# Estimates from a network trained on simulations for real and hypothetical materials (not calculations)

Calculations on orthorhombic Mg4Zn3Cd2As6 (Pmmn) with ML-r2SCAN with spin–orbit coupling yield a conduction-band spin splitting Δc of 0.0 meV. With ML-r2SCAN with spin–orbit coupling, we obtain for orthorhombic Ba2SrZn6N6 (Fmmm) a conduction-band spin splitting Δc of 0.0 meV. Calculations on orthorhombic SrBiO2(NO3) (Imm2) with ML-r2SCAN with spin–orbit coupling yield a conduction-band spin splitting Δc of 46.8 meV. With ML-r2SCAN with spin–orbit coupling, we obtain for orthorhombic HI3 (Cmc21) a conduction-band spin splitting Δc of 27.4 meV. With ML-r2SCAN with spin–orbit coupling, we obtain for rhombohedral Rb4Ba2Gd4Mo4O21 (R-3m) a conduction-band spin splitting Δc of 0.0 meV. Calculations on orthorhombic Cs6Li3Al2P5O20 (Pnma) with ML-r2SCAN with spin–orbit coupling yield a conduction-band spin splitting Δc of 0.0 meV. Calculations on triclinic C26H34I4Ta2 (P-1) with ML-r2SCAN with spin–orbit coupling yield a conduction-band spin splitting Δc of 0.0 meV. Calculations on triclinic KLi4NbO5 (P-1) with ML-r2SCAN with spin–orbit coupling yield a conduction-band spin splitting Δc of 0.0 meV. Calculations on Sr2LaTaO6 (C2/m) with ML-r2SCAN with spin–orbit coupling yield a conduction-band spin splitting Δc of 0.0 meV. With ML-r2SCAN with spin–orbit coupling, we obtain for monoclinic Ba12MgBe3Se4S12 (P21/c) a conduction-band spin splitting Δc of 0.0 meV. Calculations on Sr2BiSbO5 (Cmc21) with ML-r2SCAN with spin–orbit coupling yield a conduction-band spin splitting Δc of 34.9 meV. With ML-r2SCAN with spin–orbit coupling, we obtain for orthorhombic Sc2Ni3O8 (Cccm) a conduction-band spin splitting Δc of 0.0 meV.